Estimates, from a fitted model

For each compound: ML-estimated band gap [electron volts]; ML-estimated Debye temperature [K]; ML-estimated total thermal conductivity [W/mK]
CuIn0.63Al0.37S2: 2.0 300 2.43
Na<sub>2</sub>PbO<sub>3</sub>: 2.6 351 2.90
EuCeCuTe3: 1.2 177 1.10
NaOs<sub>0.5</sub>Ir<sub>0.5</sub>O<sub>3</sub>: 0.05 368 3.72
Li<sub>2</sub>CdGeSe<sub>4</sub>: 2.2 227 2.06
Mn<sub>3</sub>Nb<sub>2</sub>O<sub>8</sub>: 2.7 462 2.69
Sb<sub>2</sub>Se<sub>1.4</sub>S<sub>1.6</sub>: 1.4 191 1.02
ZnHgC<sub>4</sub>N<sub>4</sub>O<sub>4</sub>: 4.1 221 1.86